crystal  symmetry  case  functional  remark  result
crystalline HfTiC2 on amorphous ZrO2 with 4.5 O/nm² between them  -  -  ML-DFT (r2SCAN)  a learned potential made the glass; this method failed a lab check  effective work function 3.5 eV
amorphous Sc51Hf49 oxynitride with 13% N  -  -  ML-r2SCAN+rVV10  a learned potential made the glass  modulus of elasticity 147 GPa
amorphous Si62Mg28Y10 oxynitride with 15% N  -  -  ML-DFT (r2SCAN)  a learned potential made the glass  estimated gap with tail states 3.8 eV
AlSiTiHfOx glass (Al:Si:Ti:Hf = 52:27:12:9)  -  -  ML-DFT (r2SCAN)  a learned potential made the glass  low-frequency dielectric constant 9
RuPdIrCo  P-6m2  -  ML-DFT (r2SCAN)  -  shear modulus μ 118 GPa
junction between In0.125Al0.375Ga0.5N and InxAl1−xN (x = 0.1875), coherently strained to (0001)-oriented GaN  -  -  ML-HSE06 + spin-orbit coupling  this method failed a lab check  valence band offset ΔEv (positive if lower in In0.1875Al0.8125N) 0.2 eV
Al2InY  P4/mmm  -  ML-DFT (r2SCAN)  -  estimated bandgap 0.0 eV
YSiTiOx glass (Y:Si:Ti = 48:44:8)  -  -  ML-DFT (r2SCAN)  a learned potential made the glass  estimated gap with tail states 3.6 eV
junction between In0.1875Al0.125Ga0.6875As and Si1−xGex (x = 0.125), coherently strained to (001)-oriented GaP  -  -  ML-HSE06 + spin-orbit coupling  this method failed a lab check  conduction band offset ΔEc (positive if lower in In0.1875Al0.125Ga0.6875As) -0.3 eV
Zr8Sc2AlCo4  Cmmm  -  ML-DFT (PBEsol)  -  incompressibility 112 GPa
Mn–As–Te–Se glass (8 at.% Mn, 19 at.% As, 60 at.% Te and 13 at.% Se)  -  -  ML-r2SCAN+D3  a learned potential made the glass  estimated bandgap without tail states 1.1 eV
Ti–Te–Se glass (47 at.% Ti, 15 at.% Te and 38 at.% Se)  -  -  ML-r2SCAN+rVV10  a learned potential made the glass  energy of formation from the elements -0.9 eV per atom
amorphous SiO2/HfO2 stack with an oxide layer whose cations are 75% indium and 25% uranium  -  -  ML-DFT (r2SCAN)  a learned potential made the glass; this method failed a lab check; the HfO2 is largely crystalline  threshold voltage shift ΔVth -0.11 V
Ag5La3  Cmcm  paired Ag-on-La and La-on-Ag antisites, charge: 0  ML-DFT (r2SCAN)  -  site-exchange energy for two neighboring atoms 1.5 eV
TiN(001)/baddeleyite-structured HfO2(001) interface  -  -  ML-r2SCAN+rVV10  this method failed a lab check  work of separation W_sep 1.4 J m-2
1L PtTe2/ZrTe2 interface  -  -  ML-r2SCAN+rVV10  -  unrelaxed work of separation W_sep 0.3 J m-2